Machine-learning estimates for known or invented materials (not calculations).

At the ML-r2SCAN level, the silicon–cadmium anti-site defect pair in Cd2Si in No. 225 (charge: 0) shows a site-exchange energy for two neighboring atoms of 1.21 eV.
At the ML-r2SCAN+rVV10 level, the yttrium–tellurium anti-site defect pair in yttrium sesquitelluride in No. 12 (charge: 0) shows a site-exchange energy for two neighboring atoms of 7.67 eV.
According to ML-r2SCAN, the chromium–nickel anti-site defect pair in Cr2NiS4 in No. 12 (charge: 0) has a site-exchange energy for two neighboring atoms of 0.39 eV.
According to ML-r2SCAN, the germanium–magnesium anti-site defect pair in MgLaGe2 in No. 141 (charge: 0) has a site-exchange energy for two neighboring atoms of 1.36 eV.
At the ML-r2SCAN level, the hafnium–tellurium anti-site defect pair in HfTe2O8 in No. 15 (charge: 0) shows a site-exchange energy for two neighboring atoms of 1.62 eV.
At the ML-r2SCAN level, the rhodium–magnesium anti-site defect pair in Ga3Rh2Mg in No. 65 (charge: 0) shows a site-exchange energy for two neighboring atoms of 1.08 eV.
At the ML-r2SCAN level, the cobalt–indium anti-site defect pair in WCoIn in No. 25 (charge: 0) shows a site-exchange energy for two neighboring atoms of 1.89 eV.
According to ML-r2SCAN, the barium–scandium anti-site defect pair in Ba3ScSiO3F7 in No. 63 (charge: 0) has a site-exchange energy for two neighboring atoms of 3.06 eV.
At the ML-r2SCAN level, Ge and O on each other's sites in Mn13Ge3O3 in P4/nmm (charge: 0) shows a site-exchange energy for two neighboring atoms of 2.37 eV.
According to ML-r2SCAN, the aluminum–silicon anti-site defect pair in AlYSi in No. 62 (charge: 0) has a site-exchange energy for two neighboring atoms of 1.11 eV.
According to ML-r2SCAN+rVV10, the rhodium–antimony anti-site defect pair in RhYSb in No. 194 (charge: 0) has a site-exchange energy for two neighboring atoms of 2.23 eV.
At the ML-r2SCAN level, the silicon–gold anti-site defect pair in Au4Cs3Si7 in No. 12 (charge: 0) shows a site-exchange energy for two neighboring atoms of 0.83 eV.
According to ML-r2SCAN, Sr and V on each other's sites in Sr2VN3 in Cmce (charge: 0) has a site-exchange energy for two neighboring atoms of 5.85 eV.
According to ML-r2SCAN, the radium–germanium anti-site defect pair in RaGe3Ti4O12 in No. 123 (charge: 0) has a site-exchange energy for two neighboring atoms of 2.09 eV.
At the ML-r2SCAN+rVV10 level, the silver–cadmium anti-site defect pair in GaCd2AgTe4 in No. 121 (charge: 0) shows a site-exchange energy for two neighboring atoms of 0.18 eV.
At the ML-r2SCAN level, C and Y on each other's sites in Y4CTe3 in Cmmm (charge: 0) shows a site-exchange energy for two neighboring atoms of 8.15 eV.
According to ML-r2SCAN, the strontium–nickel anti-site defect pair in Ni23Sr6Te in No. 225 (charge: 0) has a site-exchange energy for two neighboring atoms of 2.59 eV.
At the ML-r2SCAN level, the germanium–zirconium anti-site defect pair in ZrCo2Ge in No. 225 (charge: 0) shows a site-exchange energy for two neighboring atoms of 2.51 eV.
According to ML-r2SCAN, the copper–titanium anti-site defect pair in IrCuTi in No. 189 (charge: 0) has a site-exchange energy for two neighboring atoms of 1.09 eV.
At the ML-r2SCAN level, the barium–lanthanum anti-site defect pair in TiAlLaBaO6 in No. 129 (charge: 0) shows a site-exchange energy for two neighboring atoms of 0.66 eV.
According to ML-r2SCAN, the oxygen–lead anti-site defect pair in Zr12Pb3O10 in No. 225 (charge: 0) has a site-exchange energy for two neighboring atoms of 2.92 eV.
According to ML-r2SCAN, the gallium–calcium anti-site defect pair in Ga6Ca4O12Te in No. 217 (charge: 0) has a site-exchange energy for two neighboring atoms of 2.81 eV.
At the ML-r2SCAN+U level, the holmium–chromium anti-site defect pair in Cr2Ho2O7 in No. 1 (charge: 0) shows a site-exchange energy for two neighboring atoms of 2.45 eV.
According to ML-r2SCAN+U, the cobalt–copper anti-site defect pair in Co4Cu3LaO12 in No. 204 (charge: 0) has a site-exchange energy for two neighboring atoms of 0.77 eV.
According to ML-r2SCAN+rVV10, the aluminum–gold anti-site defect pair in Al4Au7S10 in No. 72 (charge: 0) has a site-exchange energy for two neighboring atoms of 1.61 eV.
According to ML-r2SCAN, the lanthanum–silicon anti-site defect pair in La2Si3O9 in No. 2 (charge: 0) has a site-exchange energy for two neighboring atoms of 4.97 eV.
According to ML-r2SCAN, the germanium–silicon anti-site defect pair in LaGeSi2 in No. 63 (charge: 0) has a site-exchange energy for two neighboring atoms of 0.01 eV.
At the ML-r2SCAN level, the lead–plutonium anti-site defect pair in PbPu3 in No. 221 (charge: 0) shows a site-exchange energy for two neighboring atoms of 1.56 eV.
According to ML-r2SCAN+rVV10, the aluminum–indium anti-site defect pair in AlInSb2 in No. 160 (charge: 0) has a site-exchange energy for two neighboring atoms of -0.11 eV.
According to ML-r2SCAN, the mercury–zinc anti-site defect pair in HgZn4S5 in No. 119 (charge: 0) has a site-exchange energy for two neighboring atoms of -0.04 eV.
At the ML-r2SCAN+rVV10 level, the zinc–magnesium anti-site defect pair in Zn3MgS4 in No. 148 (charge: 0) shows a site-exchange energy for two neighboring atoms of -0.09 eV.
According to ML-r2SCAN+rVV10, the sodium–aluminum anti-site defect pair in Al3CaNa9Te9H2S2 in No. 14 (charge: 0) has a site-exchange energy for two neighboring atoms of 1.63 eV.